These calculated values have been blurred a little, so none is exact.

Using approximate HSE06 + spin-orbit coupling, we find that the hole barrier from the first layer into the second for the In0.1875Al0.625Ga0.1875N/AlGaN (Al content 12.5%) heterojunction (substrate: GaN(10−10)) (remark: this method failed a lab check: barrier for holes) is about -0.20 eV.
The top of the highest hop in which the guest moves that approximate r2SCAN assigns to diffusion of O-site N via O vacancies in HfO2 (P21/c, monoclinic, q=+1) is 2.3 eV.
For a system consisting of Mg substituting for Al or In at the In0.5Al0.5As/InP(001) interface (0.72×10¹⁴ atoms/cm²), the approximate r2SCAN segregation energy (from the interior of InP) is 0.0 eV.
For the Si_Hf-V_Zr associate in ordered Hf0.5Zr0.5O2 (Pc, ordered alloy) (remark: Si_Hf–v_Zr can rearrange into a lower defect), approximate r2SCAN gives the metastable transition level above valence band (-2/-3) as about 0.36 eV.
Property: shift of the electron barrier; system: substitutional P on Si site 2 (1 Co and 4 Si neighbors) in layer 2 of the a-Co0.50Si0.50/Si interface (sample 1); approximate r²SCAN (VASP, relaxed) value: about 0.0 eV.
Based on approximate r²SCAN+rVV10 with HSE06 band edges, the valence offset (film less substrate) for the yttrium oxyfluoride (0001)/disilicon dinitride oxide (010) interface is estimated at about -1.15 eV.
Result for the N_O-F_i associate in m-HfO2 (remark: N_O–F_i(+2) can rearrange into a lower defect; the host may rearrange around N_O–F_i(+2); N_O–F_i(0) can rearrange into a lower defect; N_O–F_i can rearrange into a lower defect), approximate HSE06 level, transition level above valence band (+2/0): about 1.68 eV.
Approximate HSE06 binding energy (positive if they attract) (between neutral defects) for C on O's site next to Li on Ga's site in beta-Ga2O3 (C2/m) (remark: C_O–Li_Ga(0) has rearranged away from the named sites): 3.88 eV.
Next is Mo0.5W0.5Te2 on WSSe, where approximate r²SCAN+rVV10 with HSE06 band edges puts the electron barrier from the lower sheet into the upper at about -0.4 eV.
Within approximate r2SCAN, the transition level above valence band (-1/-2) for Fe on Ti's site in tetragonal SrTiO3 (I4/mcm) (remark: sensitive to the host's soft mode; the perfect host can distort, which the reference lacks) comes to 2.65 eV.
The value we adopt for the approximate HSE06 binding energy (positive if they attract) (Mn_Ga(0) + v_Ga(0) → Mn_Ga–v_Ga(0)) of the Mn_Ga-V_Ga associate in wurtzite GaN (P63mc) is about 1.1 eV.
